Estimates for ideal, clean interfaces

1. Na(110)/rutile-type GeO2(101): ML-r²SCAN+rVV10 (remark: this method failed a lab check: a work of adhesion's change between two substrates) interfacial work of separation 2.66 J m⁻²
2. Os(0001)/RuO2(101): ML-r²SCAN+rVV10 (remark: this method has passed no lab check, and failed one on pairs that react) interfacial work of separation 2.97 J m⁻²
3. Mg2Si(110) [Fm-3m] deposited on ZnSnSb2(110) [I-42d]: ML-r²SCAN+rVV10 interfacial work of separation 1.48 J m⁻²
4. Tc(10-11) [P63/mmc] deposited on As2Te3(100) [C2/m]: ML-r²SCAN+rVV10 (remark: this method failed a lab check: work of separation) interfacial work of separation 2.82 J m⁻²
5. F-43m GaP(111)B on R-3m Sb2Te3(0001): ML-r²SCAN+rVV10 interfacial work of separation 0.45 J m⁻²
6. Ti3SiC2(0001) [P63/mmc] deposited on ZrTe2(0001) [P-3m1]: ML-r²SCAN+rVV10 interfacial work of separation 2.15 J m⁻²
7. La(111) on PdSi(111) (MnP structure): ML-r²SCAN+rVV10 (remark: this method has passed no lab check, and failed one on pairs that react) interfacial work of separation 2.99 J m⁻²
8. Fm-3m HfC(100) on Fm-3m PtSn2(111): ML-r²SCAN+rVV10 interfacial work of separation 1.08 J m⁻²
9. Mg(0001) [P63/mmc] deposited on Pd13Te3(111) [Fd-3m]: ML-r²SCAN+rVV10 interfacial work of separation 3.29 J m⁻²
10. CaMg2N2(0001) [P-3m1] deposited on KI(100) [Fm-3m]: ML-r²SCAN+rVV10 interfacial work of separation 0.27 J m⁻²
11. Pm-3m YZn(110) on P6/mmm VB2(10-12): ML-r²SCAN+rVV10 interfacial work of separation 3.57 J m⁻²
12. MnAs(10-10) [P63/mmc] deposited on PdTe(0001) [P63/mmc]: ML-r²SCAN+rVV10 interfacial work of separation 1.49 J m⁻²
13. Ce(001)/β-gallia-type Ga2O3(100): ML-r²SCAN+rVV10 (remark: this method failed a lab check: a work of adhesion's change between two substrates) interfacial work of separation 1.56 J m⁻²
14. SnO(001) [P4/nmm] deposited on RbLaO2(0001) [R-3m]: ML-r²SCAN+rVV10 interfacial work of separation 0.2 J m⁻²
15. CdTe(111)B [F-43m] deposited on PbBr2(001) [Pnma]: ML-r²SCAN+rVV10 interfacial work of separation 0.37 J m⁻²
16. PdHg(111) [P4/mmm] deposited on W(110) [Im-3m]: ML-r²SCAN+rVV10 interfacial work of separation 3.48 J m⁻²
17. InAs(111)A [F-43m] deposited on LaSeF(0001) [P63/mmc]: ML-r²SCAN+rVV10 interfacial work of separation 0.89 J m⁻²
18. Co(0001) [P63/mmc] deposited on Ag3PS4(010) [Pmn21]: ML-r²SCAN+rVV10 (remark: this method failed a lab check: work of separation) interfacial work of separation 1.68 J m⁻²
19. YSi2(103) [I41/amd] deposited on Sr2TiO4(001) [I4/mmm]: ML-r²SCAN+rVV10 (remark: this method failed a lab check: work of separation) interfacial work of separation 0.88 J m⁻²
20. Fm-3m Au(100) on Pa-3 PtP2(100): ML-r²SCAN+rVV10 (remark: this method failed a lab check: work of separation) interfacial work of separation 2.33 J m⁻²
21. Pm-3m Ni3Si(100) on P4/mmm TiAl(001): ML-r²SCAN+rVV10 interfacial work of separation 5.56 J m⁻²
22. LaZn5(10-10) [P6/mmm] deposited on DyH2(111) [Fm-3m]: ML-r²SCAN+rVV10 interfacial work of separation 1.62 J m⁻²
23. Pt2Si3(0001) [P63/mmc] deposited on NbB(010) [Cmcm]: ML-r²SCAN+rVV10 interfacial work of separation 4.58 J m⁻²
24. Tm(0001) [P63/mmc] deposited on Ti(10-11) [P63/mmc]: ML-r²SCAN+rVV10 interfacial work of separation 3.16 J m⁻²